Q: What does ML-r2SCAN with HSE06's shift give for glassy HfAlOxNy (Hf:Al = 89:11, O:N = 51:49) (remark: a learned potential made the glass; this method failed a lab check)?
A: The predicted Tauc gap is 3.30 eV.

Task: estimate the ML-r2SCAN with HSE06's shift result for glassy Hf0.84Ba0.16O1.84 (remark: a learned potential made the glass; this method failed a lab check).
Answer: predicted Tauc gap 5.52 eV

Q: What does ML-r2SCAN with HSE06's shift give for amorphous Si75B25 oxynitride with 45% N (remark: a learned potential made the glass; this method failed a lab check)?
A: The predicted Tauc gap is 5.16 eV.

Q: What does ML-r2SCAN with HSE06's shift give for glassy In0.36Si0.36Sn0.14Ge0.14O1.82 (remark: a learned potential made the glass; this method failed a lab check)?
A: The predicted Tauc gap is 3.41 eV.

Q: What does ML-r2SCAN with HSE06's shift give for amorphous Si53Co47 oxide (remark: a learned potential made the glass; this method failed a lab check)?
A: The predicted Tauc gap is 4.28 eV.

Q: What does ML-r2SCAN with HSE06's shift give for amorphous Mg75Ca25 oxide (remark: a learned potential made the glass; this method failed a lab check)?
A: The predicted Tauc gap is 4.31 eV.

Task: estimate the ML-r2SCAN with HSE06's shift result for glassy Sb0.25Te0.21S0.54 (remark: a learned potential made the glass; this method failed a lab check).
Answer: predicted Tauc gap 1.07 eV

Q: What does ML-r2SCAN with HSE06's shift give for amorphous Si92Al8 oxynitride with 34% N (remark: a learned potential made the glass; this method failed a lab check)?
A: The predicted Tauc gap is 5.51 eV.

Task: estimate the ML-r2SCAN with HSE06's shift result for glassy Te0.48Bi0.26Ti0.26O1.87 (remark: a learned potential made the glass; this method failed a lab check).
Answer: predicted Tauc gap 3.59 eV

Task: estimate the ML-r2SCAN with HSE06's shift result for glassy Bi0.66Si0.34O1.67 (remark: a learned potential made the glass; this method failed a lab check).
Answer: predicted Tauc gap 3.72 eV

Task: estimate the ML-r2SCAN with HSE06's shift result for glassy Y0.7Ta0.3O1.8 (remark: a learned potential made the glass; this method failed a lab check).
Answer: predicted Tauc gap 5.10 eV

Task: estimate the ML-r2SCAN with HSE06's shift result for glassy Zr0.64Ba0.25Si0.11O1.75 (remark: a learned potential made the glass; this method failed a lab check).
Answer: predicted Tauc gap 5.32 eV

Q: What does ML-r2SCAN with HSE06's shift give for glassy Ta0.77Ti0.16Si0.07O2.385 (remark: a learned potential made the glass; this method failed a lab check)?
A: The predicted Tauc gap is 4.50 eV.

Task: estimate the ML-r2SCAN with HSE06's shift result for glassy HfTaSiOxNy (Hf:Ta:Si = 77:14:9, O:N = 50:50) (remark: a learned potential made the glass; this method failed a lab check).
Answer: predicted Tauc gap 3.25 eV

Q: What does ML-r2SCAN with HSE06's shift give for glassy Ti0.64P0.26B0.1O2.08 (remark: a learned potential made the glass; this method failed a lab check)?
A: The predicted Tauc gap is 4.17 eV.

Task: estimate the ML-r2SCAN with HSE06's shift result for glassy SiZrOxNy (Si:Zr = 88:12, O:N = 60:40) (remark: a learned potential made the glass; this method failed a lab check).
Answer: predicted Tauc gap 3.97 eV